Estimates from a network trained on simulations for possibly hypothetical materials

Q: What does ML-r2SCAN give for ScRh3 on 4H-SiC(000-1)?
A: The interfacial energy σ is 0.48 J m⁻².